Machine-learning estimates for materials that may not exist (not simulated directly)

We ran ML-r2SCAN+rVV10 on the Mg2SiO4(100) (olivine structure)/Cr(110) interface (remark: this method failed a lab check) and found that its separation work is 1.17 J m⁻². We ran ML-r2SCAN+rVV10 on the TiO2(101) (anatase structure)/Os(0001) interface (remark: this method failed a lab check) and found that its separation work is 1.16 J m⁻². When the LaScO3(010) (orthorhombic perovskite structure)/Al(111) interface is calculated with ML-r2SCAN+rVV10 (remark: this method failed a lab check), the separation work is 1.43 J m⁻². We ran ML-r2SCAN+rVV10 on the WO3(001) (monoclinic tungsten trioxide structure)/Sn(100) interface (remark: this method failed a lab check) and found that its separation work is 0.57 J m⁻².